# Approximate values from a learned model for materials that may not exist (not calculations)

an ML model of a dielectric-dependent hybrid with spin–orbit coupling gives a β-Ga₁.₇₅In₀.₂₅O₃/β-Al₁.₂₅In₀.₂₅Ga₀.₅O₃ heterostructure, pseudomorphic on β-Al₀.₂₅Ga₁.₇₅O₃(2̄01) (remark: this method failed a lab check) a valence band offset ΔE_v (positive if lower in β-Al₁.₂₅In₀.₂₅Ga₀.₅O₃) of 0.28 eV.
an ML model of a dielectric-dependent hybrid with spin–orbit coupling gives PbHfO3/AgSbO3 on SrTiO3(001) (remark: this method failed a lab check) a valence band offset ΔE_v (positive if lower in AgSbO₃) of 0.28 eV.
an ML model of a dielectric-dependent hybrid with spin–orbit coupling predicts that KTaO3/NaSbO3 on KTaO3(001) (remark: this method failed a lab check) has a valence band offset ΔE_v (positive if lower in NaSbO₃) of 0.35 eV.
an ML model of a dielectric-dependent hybrid with spin–orbit coupling gives PbSnO3/BaTiO3 on KTaO3(001) (remark: this method failed a lab check) a valence band offset ΔE_v (positive if lower in BaTiO₃) of 0.25 eV.
an ML model of a dielectric-dependent hybrid with spin–orbit coupling gives a SrTi₀.₅Sn₀.₅O₃/Pb₀.₅Ba₀.₅TiO₃ heterostructure, pseudomorphic on LaGa₀.₂₅Sc₀.₇₅O₃(001) (remark: this method failed a lab check) a valence band offset ΔE_v (positive if lower in Ba₀.₅Pb₀.₅TiO₃) of -1.15 eV.
an ML model of a dielectric-dependent hybrid with spin–orbit coupling predicts that PbZr0.25Sn0.75O3/K0.5Na0.5SbO3 on NdScO3(001) (remark: this method failed a lab check) has a valence band offset ΔE_v (positive if lower in K₀.₅Na₀.₅SbO₃) of 1.02 eV.
an ML model of a dielectric-dependent hybrid with spin–orbit coupling gives a PbHfO₃/Sr₀.₅Ca₀.₅Sn₀.₂₅Ti₀.₇₅O₃ heterostructure, pseudomorphic on LSAT(001) (remark: this method failed a lab check) a valence band offset ΔE_v (positive if lower in Sr₀.₅Ca₀.₅Sn₀.₂₅Ti₀.₇₅O₃) of 1.14 eV.
an ML model of a dielectric-dependent hybrid with spin–orbit coupling predicts that a PbTiO₃/LaSc₀.₅Al₀.₅O₃ heterostructure, pseudomorphic on SrTiO₃(001) (remark: this method failed a lab check) has a valence band offset ΔE_v (positive if lower in LaAl₀.₅Sc₀.₅O₃) of 1.24 eV.
an ML model of a dielectric-dependent hybrid with spin–orbit coupling predicts that a PbTi₀.₇₅Sn₀.₂₅O₃/LaLu₀.₇₅Sc₀.₂₅O₃ heterostructure, pseudomorphic on SrZr₀.₇₅Ge₀.₂₅O₃(001) (remark: this method failed a lab check) has a valence band offset ΔE_v (positive if lower in LaSc₀.₂₅Lu₀.₇₅O₃) of 0.44 eV.
an ML model of a dielectric-dependent hybrid with spin–orbit coupling predicts that a Pb₀.₅Ca₀.₅HfO₃/SrHfO₃ heterostructure, pseudomorphic on KTaO₃(001) (remark: this method failed a lab check) has a valence band offset ΔE_v (positive if lower in SrHfO₃) of 1.54 eV.
an ML model of a dielectric-dependent hybrid with spin–orbit coupling gives a β-In₀.₂₅Al₀.₇₅GaO₃/β-In₀.₅Al₁.₅O₃ heterostructure, pseudomorphic on β-Al₀.₂₅In₀.₂₅Ga₁.₅O₃(001) (remark: this method failed a lab check) a valence band offset ΔE_v (positive if lower in β-Al₁.₅In₀.₅O₃) of 0.27 eV.
an ML model of a dielectric-dependent hybrid with spin–orbit coupling gives Ba0.5Ca0.5Hf0.25Sn0.75O3/NaSbO3 on NdScO3(001) (remark: this method failed a lab check) a valence band offset ΔE_v (positive if lower in NaSbO₃) of -0.06 eV.
an ML model of a dielectric-dependent hybrid with spin–orbit coupling predicts that a β-Ga₁.₅In₀.₅O₃/β-Ga₀.₅Al₁.₅O₃ heterostructure, pseudomorphic on β-AlLuO₃(2̄01) (remark: this method failed a lab check) has a valence band offset ΔE_v (positive if lower in β-Al₁.₅Ga₀.₅O₃) of 0.70 eV.
an ML model of a dielectric-dependent hybrid with spin–orbit coupling predicts that a Ba₀.₅Ca₀.₅Sn₀.₅Ti₀.₅O₃/KTaO₃ heterostructure, pseudomorphic on PrScO₃(001) (remark: this method failed a lab check) has a valence band offset ΔE_v (positive if lower in KTaO₃) of -0.22 eV.
an ML model of a dielectric-dependent hybrid with spin–orbit coupling predicts that PbSn0.5Ti0.5O3/CaZrO3 on GdScO3(001) (remark: this method failed a lab check) has a valence band offset ΔE_v (positive if lower in CaZrO₃) of 1.15 eV.
an ML model of a dielectric-dependent hybrid with spin–orbit coupling gives a BaTi₀.₇₅Hf₀.₂₅O₃/Ca₀.₅Ba₀.₅SnO₃ heterostructure, pseudomorphic on KTaO₃(001) (remark: this method failed a lab check) a valence band offset ΔE_v (positive if lower in Ba₀.₅Ca₀.₅SnO₃) of 0.71 eV.